compound & symmetry & method & estimated band gap [eV] \\
\hline
Ba2InAsS5 & Cmc21 & ML-r2SCAN+rVV10 & 1.6 \\
Zr3CN2 & Pmmn & ML-r²SCAN & 0.0 \\
MgAu4Al & C2/m & ML-r²SCAN & 0.0 \\
Al4GeC2 & #14 & ML-r²SCAN & 0.0 \\
Zn24SnSi7O32F16 & #8 & ML-r2SCAN+U & 2.9 \\
YSc2HfAs4 & #10 & ML-r²SCAN & 0.0 \\
AcSi & #166 & ML-r²SCAN & 0.0 \\
NbAsTe3Se & P-1 & ML-r2SCAN+rVV10 & 0.0 \\
LaYAuGa & #216 & ML-r²SCAN & 0.0 \\
Ga3AlSe4 & #156 & ML-r2SCAN+rVV10 & 1.5 \\
Ca3Te4O11 & #2 & ML-r²SCAN & 3.7 \\
Y2Zr4AlPC4 & #25 & ML-r²SCAN & 0.0 \\
K4CdAsP & R3m & ML-r2SCAN+rVV10 & 1.0 \\
CuGaInF7 & #9 & ML-r2SCAN+D4 & 0.3 \\
MgRu6As4 & P-6m2 & ML-r²SCAN & 0.0 \\
SrTa3Te9Pt2 & P-1 & ML-r2SCAN+rVV10 & 0.0 \\